Estimates from a network trained on simulations (not first-principles results)

Li3Y(BO3)2 (P21/c) | ML-r2SCAN+SOC | spin-orbit-induced spin splitting in the conduction band 0.0 meV
K2NiTiF8 (I-4m2) | ML-r2SCAN+SOC | spin-orbit-induced spin splitting in the conduction band 0.0 meV
MgZnPdO4 (Imma) | ML-r2SCAN+SOC | spin-orbit-induced spin splitting in the conduction band 0.0 meV
ordered CsI0.25Cl0.75 (Cmmm) | ML-r2SCAN+SOC | spin-orbit-induced spin splitting in the conduction band 0.0 meV
Tl2Ag2SnO4 (Ibam) | ML-r2SCAN+SOC | spin-orbit-induced spin splitting in the conduction band 0.0 meV
Cs2BaO2 (R3m) | ML-r2SCAN+SOC | spin-orbit-induced spin splitting in the conduction band 0.0 meV
TlNiYCl6 (P-31c) | ML-r2SCAN+SOC | spin-orbit-induced spin splitting in the conduction band 0.0 meV
Na3PaCl7 (Cm) | ML-r2SCAN+SOC | spin-orbit-induced spin splitting in the conduction band 7.9 meV
RbAlAg4Br8 (P-1) | ML-r2SCAN+SOC | spin-orbit-induced spin splitting in the conduction band 0.0 meV
FeYCl2Br2 (C2) | ML-r2SCAN+SOC | spin-orbit-induced spin splitting in the conduction band 0.7 meV
ScCrO4F (C2/m) | ML-r2SCAN+SOC | spin-orbit-induced spin splitting in the conduction band 0.0 meV
Sr3Li12Sb4As2 (R-3m) | ML-r2SCAN+SOC | spin-orbit-induced spin splitting in the conduction band 0.0 meV